formula	space group	system	method	remark	result
C2H6MgO6	Pbca	H and Mg on each other's sites, charge: 0	ML-r2SCAN	-	formation energy of a close antisite pair 2.10 eV
KBiO3	P-31c	-	ML-r2SCAN	without LO-TO splitting	ω_max(Γ) 572 cm^-1
SiGe(110) covered by VPt2	-	-	ML-r2SCAN	-	interfacial energy σ -0.19 J/m2
orthorhombic NbB(010)/orthorhombic PbO(100) interface	-	-	ML-r2SCAN+rVV10 with HSE06 band edges	this method failed a lab check	n-type barrier height 0.28 eV
a-AlErO3/4H-SiC	-	-	ML-r2SCAN with hybrid band edges	a learned potential made the glass; this method failed a lab check; 4f levels left out	conduction-band offset ΔEc (AlErO3 relative to 4H-SiC) 0.67 eV
C13H21BrN2O	P-1	-	ML-r2SCAN, without spin-orbit coupling, over all directions	-	CBM effective mass 7.3 m_e
interface between largely disordered ScV and a-HfO2, with 7 interfacial O atoms per nm²	-	-	ML-r2SCAN	a learned potential made the glass; this method failed a lab check	effective workfunction Φ_eff 3.38 eV
cubic LaYPt4	F-43m	-	ML-r2SCAN	-	E_form -1.15 eV/atom
triclinic Mg3Al5Te6AsS3	P-1	-	ML-r2SCAN+rVV10	-	CBM effective mass 0.47 m_e
amorphous In57Hf28W15 oxide	-	-	ML-r2SCAN	a learned potential made the glass	zero-frequency dielectric constant 17.3
Fddd TiGe2(010) on P42/mnm FeF2(101)	-	-	ML-r2SCAN+rVV10 with HSE06 band edges	this method failed a lab check	n-type barrier height 2.00 eV
orthorhombic FeMnOS	Pca21	-	ML-r2SCAN	-	predicted band gap 0.44 eV
Cs3MoF6	P21/c	-	ML-r2SCAN+U	-	E_form -2.99 eV/atom
triclinic C5H11Br2O3V	P-1	-	ML-r2SCAN+rVV10	-	mh 9.9 m_e
BaNi2(PO4)2	R-3	-	ML-PBEsol+U	-	high-frequency dielectric constant ε∞ 3.43
BiHCl bilayer	-	-	ML-r2SCAN+rVV10	this method failed a lab check	interfacial work of separation 0.276 J/m2